Estimates from a network trained on simulations for known or invented materials (not calculations).

According to ML-r2SCAN+rVV10, tetragonal SrNb4O6(001)/tetragonal BaS3(001) has an interface dipole Δ of -2.23 eV.
At the ML-r2SCAN+rVV10 level, Pnma NiSi(111) on Fm-3m GeTe(100) shows an interface dipole Δ of 0.11 eV.
At the ML-r2SCAN+rVV10 level, cubic PbS(100)/hexagonal MoSe2(0001), coincidence cell 2 shows an interface dipole Δ of -0.14 eV.
At the ML-r2SCAN+rVV10 level, Pn-3m SiC2N4(111) on Fm-3m SnTe(111) shows an interface dipole Δ of 0.09 eV.